Sr₂CZn₄ (Pna2₁)
functional: ML-r2SCAN+U
bulk modulus: 46 GPa

YAg₃S₂Cl₂ (R-3m)
functional: ML-r2SCAN+rVV10
hole mass: 1.1 m_e

crystalline NbCuN₂ on a-ZrO₂, interfacial oxygen 7 nm⁻²
functional: ML-r2SCAN
remark: a learned potential made the glass; this method failed a lab check
effective work function: 4.9 eV

Hf₅Ga₃/diamond(001) Schottky contact
functional: ML-r2SCAN with HSE06 band edges
remark: this method failed a lab check
electron barrier: 4.0 eV